crystal; symmetry; functional; real part of the complex refractive index at 589 nm
As1 F3 Ge3 O4; R3; ML-r²SCAN shifted to the HSE06 gap; 1.8
Ag2 Mg1 Pb1 S4; I4̄; ML-r²SCAN shifted to the HSE06 gap; 3.0
Ca3MgBr6Cl2; C2/m; ML-r²SCAN+rVV10 shifted to the HSE06 gap; 1.8
F10 H2 Mg1 Na2 Pt1; P321; ML-r²SCAN shifted to the HSE06 gap; 1.5
Br8 H2 K1 Os1; P1̄; ML-r²SCAN+rVV10 shifted to the HSE06 gap; 2.6
As2H10F2N4OS2; P2/c; ML-r²SCAN+rVV10 shifted to the HSE06 gap; 1.8
Ba1 S3 Sr1 Zn1; Pnma; ML-r²SCAN+rVV10 shifted to the HSE06 gap; 2.3
Ba2 Ge1 S5; Cm; ML-r²SCAN+rVV10 shifted to the HSE06 gap; 2.4
La2 O9 S2; P1̄; ML-r²SCAN shifted to the HSE06 gap with spin–orbit coupling; 1.7
C8H7KO2Se; Cm; ML-r²SCAN+rVV10 shifted to the HSE06 gap; 1.9
C6 N6 Ni1 O6 Sr2; R3̄; ML-r²SCAN shifted to the HSE06 gap; 1.9
F4 H11 N2 P1 Si5; R3m; ML-r²SCAN+rVV10 shifted to the HSE06 gap; 1.6
Na2AgGaP2; Ibam; ML-r²SCAN shifted to the HSE06 gap; 3.5
Cs4 H5 K1; R3̄m; ML-r²SCAN+rVV10 shifted to the HSE06 gap; 1.8
Cd1 Mg2 S12 Te12 Y12; P2₁; ML-r²SCAN+rVV10 shifted to the HSE06 gap; 3.6
(ClO2)TcF6; P2/c; ML-r²SCAN+rVV10 shifted to the HSE06 gap; 1.8
Al1 Fe1 Se3; Cmc2₁; an ML model of an independent-particle absorption spectrum (r²SCAN+D4, shifted to HSE06's gap); 3.7
Sc2MoO6; P42/mnm; an ML model of an independent-particle absorption spectrum (r²SCAN, shifted to HSE06's gap); 2.4
Li3 O8 Pd1 Tl3; R3̄m; ML-r²SCAN shifted to the HSE06 gap; 2.4
Cs1 Fr1 H2; P4/mmm; ML-r²SCAN+rVV10 shifted to the HSE06 gap; 1.8
Ce1 Ga2 Mg2 Na8 Se11; R3̄; ML-r²SCAN shifted to the HSE06 gap; 2.6
Rb1 Ru2 Sc1 Sn2 Te6; P3̄m1; ML-r²SCAN+rVV10 shifted to the HSE06 gap; 4.4
C₄H₁₀CdBr₄F₆N₂; C2/c; ML-r²SCAN+rVV10 shifted to the HSE06 gap; 1.7
Ba3 O1 Te2; Immm; ML-r²SCAN+rVV10 shifted to the HSE06 gap; 2.4